Predictions of a model fitted to DFT for materials that may not exist:

Within ML-r²SCAN+rVV10, the (201) surface of TaZn (space group P4/mmm) is found to have a surface energy of 2.60 J/m^2.
rhombohedral Tm6ReO12(2-1-13) surface (space group R-3) was studied in ML-r²SCAN, where its surface energy equals 1.18 J/m^2.